Cu₂AlTeP₂ (space group Cc, #9) by ML-r2SCAN (remark: probably metallic, and in good metals electrons carry most of the heat) → amorphous limit of the lattice thermal conductivity 0.720 W/mK
Sr₆Eu₃Mn₂GaSe₆ (space group R-3m, #166) by ML-r²SCAN+rVV10 (remark: probably metallic, and in good metals electrons carry most of the heat) → amorphous limit of the lattice thermal conductivity 0.491 W/mK